Estimated by a model fitted to DFT

Q: What does ML-predicted HSE give for F on O's site next to interstitial vanadium (V, which isn't a vacancy) in bixbyite In2O3 (Ia-3)?
A: The pairing energy ((F_O–vanadium_i) (q = +2) from F_O (q = +1) + vanadium_i (q = +1), isolated defects minus complex) is -0.29 eV.

Task: estimate the surrogate HSE06 result for a nearest-neighbor pair of nitrogen in place of one oxygen atom and manganese replacing a hafnium atom in polar orthorhombic HfO2.
Answer: binding energy (positive if they attract) (between neutral defects) 0.89 eV

Q: What does ML-HSE06 give for the Cl_C-O_C pair in 4H-SiC?
A: The binding energy of the neutral pair is 1.25 eV.

Q: What does ML-predicted HSE06 give for a single Cr interstitial paired with As substituting for N at nearest-neighbour distance in wurtzite AlN?
A: The binding energy of the pair in charge state +3 is 0.14 eV.